{"formula": "Ti2Pd3/β-Ga2O3(100) contact", "xc": "ML-r2SCAN", "interface energy [J/m²]": -1.73}
{"formula": "rhombohedral Ga3Sn2", "sg": "R-3m, rhombohedral", "xc": "ML-r2SCAN+rVV10", "bulk modulus [GPa]": 59}